Estimated by a model fitted to DFT

ML-estimated HSE06 predicts that the W-Si pair (W_Al–Si_Al) in w-AlN (remark: shallow levels aren't counted) has an ε(−2/−1) − Ev of 5.5 eV.